## Cu<sub>3</sub>La<sub>2</sub>Pd<sub>4</sub>(0 4 1) surface in Cmce
ML-r2SCAN results
adsorption energy of S by r2SCAN: -2.6 eV